Estimates, from a fitted model

# ML-estimated Vickers hardness [GPa]; ML-estimated θ_D [kelvins]; ML-estimated Young's modulus [GPa]
Dy3Mn3SO13 8.3 450 154
SrGdAg4Sb3S9 1.44 220 51
Ba1.88Sr0.12YAg5S6 1.66 220 61
In5P2GaAs4 4.39 270 81
Ti3Ta2 3.34 200 76
Gd2NiO4Pb6 2.68 170 61
RbSn4 1.23 160 32.1
Mg5P4 3.69 440 84